# Learned estimates of DFT results for materials that may not exist

Crystal; Functional; Remark; Interfacial cleavage energy [J m-2]
Cd (0001) in contact with ZrO2 (100) (polar orthorhombic hafnia type); ML-r2SCAN+rVV10; this method failed a lab check; 0.49
Ga (010) in contact with W-terminated CuAl2-structured W2B (001); ML-r2SCAN+rVV10; this method failed a lab check; 3.66
Ga (010) in contact with cubic perovskite-structured KTaO3 (110); ML-r2SCAN+rVV10; this method failed a lab check; 0.88
Pt (111) in contact with orthorhombic perovskite-structured LaGaO3 (100); ML-r2SCAN+rVV10; this method failed a lab check; 1.44
Ag (001) in contact with rock salt-structured KBr (001); ML-r2SCAN+rVV10; this method failed a lab check; 0.39
Ni (001) in contact with TiSi2 (010) (C49 type); ML-r2SCAN+rVV10; this method failed a lab check; 4.44
CuAu (101) in contact with zircon-structured YVO4 (100); ML-r2SCAN+rVV10; this method failed a lab check; 0.64
Pb (111) in contact with fluorite-structured CdF2 (110); ML-r2SCAN+rVV10; this method failed a lab check; 0.71